A fitted model's guesses for real and hypothetical materials (not calculations).

formula & space group & case & theory & result \\
\hline
BaTa2N4 & Cc & - & ML-r²SCAN + SOC & spin-splitting strength α in the conduction band 0.3232 eV Å \\
CuRuTaO$_6$ & #7 & at a temperature of 300 K & ML-r²SCAN+U & median mean free path of heat-carrying phonons 30.2 nm \\
ScNi$_3$B$_2$ & #74 & - & ML-r²SCAN & ħω_p (intraband, unscreened) 3.59 eV \\
Sr$_3$LaMo$_2$H$_{12}$ & #224 & - & ML-r²SCAN & energy gain of the FM state over the most stable alternative spin configuration -1 meV per magnetic atom \\
Ac$_6$LaZn$_2$GaGe$_{10}$ & #111 & - & ML-r²SCAN & B/G ratio 1.61 \\
C$_6$H$_{12}$N$_2$O$_8$Se$_2$ & #2 & - & ML-r²SCAN+rVV10 shifted to the HSE06 gap & estimated absorption onset energy minus bandgap 0.083 eV \\
CuSb$_2$Ba$_4$F$_{20}$ & #82 & - & ML-r²SCAN+rVV10 & arithmetic mean of the phonon frequencies 255 cm^-1 \\
Pd$_5$Ir$_2$Cu$_4$ & #12 & - & ML-r²SCAN & interband ε$_2$ at 3 eV 12.4 \\
Zn$_3$TeO$_6$ & #148 & - & ML-r²SCAN & RI 2.01 \\
TiFe$_2$GeO$_6$ & #1 & - & ML-r²SCAN & estimated dE_g/d ln V 1.58 eV \\
LaRhIn$_2$ & #11 & - & ML-r²SCAN & interband ε$_2$ at 5 eV 7.54 \\
Y$_2$Ag$_2$Si$_3$ & #63 & - & ML-r²SCAN & second-order elastic constant C$_{66}$ 61.3 GPa \\